Al2InN3 (Cc, no. 9); ML-r2SCAN; estimated hydrostatic deformation potential of the gap (dE_g/dlnV): -5.84 eV
stannic fluoride (SnF4) (I4/mmm, no. 139); ML-r2SCAN+rVV10; estimated hydrostatic deformation potential of the gap (dE_g/dlnV): -0.90 eV